Surrogate-model predictions

formula & functional & remark & work of separation [J m-2] \\
\hline
PdAs₂ (110)/Ti₄O₅ (101) & surrogate r2SCAN+rVV10 & - & 2.91 \\
NbAs (101)/BeO (112̄0) & surrogate r2SCAN+rVV10 & this method failed a lab check: work of separation & 0.54 \\
Im-3m V(110) on Fm-3m PbSe(110) & surrogate r2SCAN+rVV10 & this method failed a lab check: work of separation & 2.4 \\
NdTe (100)/Nb₂B₃ (010) & surrogate r2SCAN+rVV10 & - & 2.15 \\
Cr₃C₂ (001)/GaSb (100) & surrogate r2SCAN+rVV10 & this method failed a lab check: work of separation & 2.42 \\
TaSi₂ (101̄0)/YIr₂ (111) & surrogate r2SCAN+rVV10 & - & 4.56 \\
P4/mmm TiAl(001) on P-1 HfZrO4(001) [baddeleyite (001)] & surrogate r2SCAN+rVV10 & this method failed a lab check: work of separation & 2.86 \\
Pm-3m NiAl(110) on Fddd Ag2SeO4(011) & surrogate r2SCAN+rVV10 & this method failed a lab check: work of separation & 1.91 \\
V₃Sb (110)/LiPd (0001) & surrogate r2SCAN+rVV10 & - & 4.18 \\
P63/mmc K3Bi(10-10) on Pnnm RuAs2(010) & surrogate r2SCAN+rVV10 & - & 0.67 \\
C2/m TaAs2(10-1) on P63/mmc InGaO3(0001) & surrogate r2SCAN+rVV10 & this method failed a lab check: work of separation & 1.25 \\
Pt₂Ge₃ (100)/Mo₃Si (111) & surrogate r2SCAN+rVV10 & - & 4.14 \\
Hf₂Si (001)/Ta (100) & surrogate r2SCAN+rVV10 & - & 4.75 \\
Cu (110)/YMg (110) & surrogate r2SCAN+rVV10 & - & 2.72 \\
Pnma LaScO3(100) on I41/amd ScVO4(101) & surrogate r2SCAN+rVV10 & - & 1.5 \\
Au (111)/La₄Ti₃O₁₂ (0001) & surrogate r2SCAN+rVV10 & this method failed a lab check: work of separation & 0.73 \\
Ti₂GaC (0001)/YbIn (100) & surrogate r2SCAN+rVV10 & - & 3.37 \\
FeGa₃ (111)/SmSI (0001) & surrogate r2SCAN+rVV10 & - & 0.43 \\
Zr₅Ge₃ (101̄0)/TiCoSb (110) & surrogate r2SCAN+rVV10 & this method failed a lab check: work of separation & 3.19 \\
Os (101̄0)/Ta (110) & surrogate r2SCAN+rVV10 & - & 6.6 \\
YSb (100)/Zr₅Te₄ (110) & surrogate r2SCAN+rVV10 & - & 0.72 \\
Pt (111)/Ba₂HfS₄ (001) & surrogate r2SCAN+rVV10 & this method failed a lab check: work of separation & 1.52 \\
SrO-terminated SrTiO₃ (001) (cubic perovskite structure) with an Ir (111) overlayer & surrogate r2SCAN+rVV10 & this method failed a lab check: a work of adhesion's change between two substrates & 0.96 \\
Ag (110)/Sr₃SnO (100) & surrogate r2SCAN+rVV10 & - & 1.62 \\